crystal  space group  system  theory  remark  result
amorphous Co54Al33Pb13 oxide  -  -  ML-DFT-r2SCAN  a learned potential made the glass  static dielectric constant 12.9
CaGa(BO3)F2  P-62c  -  ML-DFT-r2SCAN  -  bulk modulus 95 GPa
Ni3Ti–a-Al2O3 interface  -  -  ML-DFT-r2SCAN  a learned potential made the glass  unrelaxed work of separation 2.09 J/m²
(1 0 5) AlN surface  P4/mmm  -  ML-DFT-r2SCAN  -  surface energy 1.73 J/m²
CsTi2P4  I4/mmm  -  ML-DFT-PBEsol  -  bulk modulus 67 GPa
As(01-12)–1L phosphorene interface  -  -  ML-r²SCAN+rVV10 with HSE06 band edges  this method failed a lab check  electron barrier 0.61 eV
LiSn3Br8  R-3m  Li migration by the interstitial mechanism, path: the easiest  ML-r²SCAN+rVV10 on a learned potential's paths  -  migration barrier 0.32 eV
Ta2Si contact to β-Ga2O3(100)  -  -  ML-DFT-r2SCAN  -  interface energy 0.40 J/m²
a-Si0.54Ca0.34Y0.12O0.94N0.44  -  -  ML-r²SCAN with HSE06's shift  a learned potential made the glass; this method failed a lab check  predicted Tauc gap 4.90 eV
Dy3Al9Co12Rh4  R-3m  -  ML-DFT-r2SCAN  -  resistivity at 300 K 41.7 μΩ cm
BeRh2Se4  Fd-3m  -  ML-DFT-r2SCAN  -  electronic permittivity 14.6
LaTa–a-ZrO2 interface, with 7 interfacial O atoms per nm²  -  -  ML-DFT-r2SCAN  a learned potential made the glass; this method failed a lab check  effective work function 3.49 eV